All results below come from a machine-learned surrogate that estimates what the named method would give; none is a calculation or measurement. Some random noise has been added.

For Al on Si's site next to Be on Si's site in diamond cubic Si (Fd-3m), the pairing energy for neutral defects (isolated defects minus complex) at the surrogate hybrid DFT (HSE06) level of theory is 0.60 eV.
Density functional theory with surrogate hybrid DFT (HSE06) puts the binding energy (positive if they attract) (between neutral defects) for a carbon–lithium defect pair (C<sub>i</sub>–Li<sub>Ge</sub>) in zincblende Si<sub>0.5</sub>Ge<sub>0.5</sub> (ordered alloy) at 3.85 eV.
Method: surrogate hybrid DFT (HSE06); property: binding energy for neutral defects (positive means attraction); structure: the (Co$_\text{i}$ + Sc$_\text{i}$) complex in bixbyite diindium trioxide; value: about -0.3 eV.
The surrogate r²SCAN+rVV10 functional places the work of separation for Cu₃Au(111) in contact with IrO₂(110) across an interface containing Mn at a coverage of 1/3 ML (remark: this method has passed no lab check, and failed one on pairs that react) at about 2.2 J/m2.
For the segregation energy per dopant atom of Bi occupying one Si site at an interface site in the IrO₂/Si(111) stack (remark: an idealized interface), surrogate DFT (r2SCAN) yields about -2.5 eV.
